{"formula": "(114)-oriented Be2GeSiP4 surface", "sg": "I-4", "xc": "ML-DFT-PBEsol", "surface energy per unit area [J m-2]": 1.30}
{"formula": "KBe2AlF8", "sg": "R-3m", "case": "neutral Be monovacancy, beryllium chemical potential at its upper limit", "xc": "ML-DFT (r2SCAN)", "formation enthalpy [eV]": 12.53}
{"formula": "PbSnTeO6", "sg": "P312", "xc": "ML-DFT (r2SCAN)", "κL (avg., isotopically pure, 300 K, r2SCAN-BTE) [W/(m·K)]": 4.0}
{"formula": "Ca2Ga2TeO8", "sg": "P3m1", "xc": "ML-DFT (r2SCAN)", "static εr": 9.5}
{"formula": "Ba6LaZn5In", "sg": "Cm", "xc": "ML-DFT-PBEsol", "formation energy per atom [eV/atom]": -0.19}
{"formula": "Os3Ga", "sg": "Pmmn", "xc": "ML-DFT-PBEsol", "estimated VBM–CBM gap [eV]": 0.00}
{"formula": "junction between Si and Ga0.5Al0.5As, coherently strained to (001)-oriented GaAs", "xc": "ML-HSE06 + SOC", "remark": "this method failed a lab check", "conduction band offset ΔEc (positive if lower in Si) [eV]": 0.88}
{"formula": "Cs2NpF6", "sg": "P-3m1", "xc": "ML-DFT (r2SCAN)", "estimated VBM–CBM gap [eV]": 1.89}
{"formula": "Na2TlHg2IrO6", "sg": "C2/m", "xc": "ML-DFT (r2SCAN)", "estimated VBM–CBM gap [eV]": 0.08}
{"formula": "ZnNiO2", "sg": "Cmc21", "case": "H interstitial defect", "xc": "an ML model of the study of a defect (r2SCAN, against HSE06's band edges)", "remark": "further charges may be stable", "formation energy of the defect with the Fermi level at mid-gap, under growth conditions that favour it [eV]": 0.80}
{"formula": "YPSe2O2", "sg": "P-1", "xc": "ML-r2SCAN+rVV10", "estimated VBM–CBM gap [eV]": 2.01}
{"formula": "As2O5(110) (P212121)/Sb2Te3(0001) (R-3m) heterojunction", "xc": "ML-r2SCAN+rVV10 with HSE06 band edges", "valence band offset ΔEv (positive if lower in Sb2Te3) [eV]": -3.02}